Within ML-r²SCAN, an Au3Cu/6H-SiC (0001) Schottky junction is found to have an interfacial energy of 1.37 J/m². RhSn on diamond(111) was studied in ML-r²SCAN, where its interfacial energy equals 3.92 J/m². a VIr/Si (110) Schottky junction was studied in ML-r²SCAN, where its interfacial energy equals 0.27 J/m². a Pt3Ga/Ga2AsP (001) Schottky junction was studied in ML-r²SCAN, where its interfacial energy equals 0.31 J/m². a Mg2Y/InP (001) Schottky junction was studied in ML-r²SCAN, where its interfacial energy equals -1.32 J/m². a GdSi/InAlP2 (001) Schottky junction was studied in ML-r²SCAN, where its interfacial energy equals -0.54 J/m². Within ML-r²SCAN, a LaNi3/c-BN (001) Schottky junction is found to have an interfacial energy of 3.04 J/m². a MoNi4/4H-SiC (0001) Schottky junction was studied in ML-r²SCAN, where its interfacial energy equals 1.20 J/m². VP on CdS(0001) was studied in ML-r²SCAN, where its interfacial energy equals 0.84 J/m². Within ML-r²SCAN, VB2 on Si(111) is found to have an interfacial energy of 1.58 J/m². a Na/6H-SiC (0001) Schottky junction was studied in ML-r²SCAN, where its interfacial energy equals 1.94 J/m². ScGa3 on AlN(0001) was studied in ML-r²SCAN, where its interfacial energy equals 1.42 J/m². Within ML-r²SCAN, a TaRh3/β-Ga2O3 (-201) Schottky junction is found to have an interfacial energy of 1.64 J/m². a Pd2Ge/SiGe (110) Schottky junction was studied in ML-r²SCAN, where its interfacial energy equals 0.73 J/m². Within ML-r²SCAN, Pd5In3 on Si(110) is found to have an interfacial energy of 0.30 J/m². Within ML-r²SCAN, a TaPt2/Si (111) Schottky junction is found to have an interfacial energy of 0.11 J/m².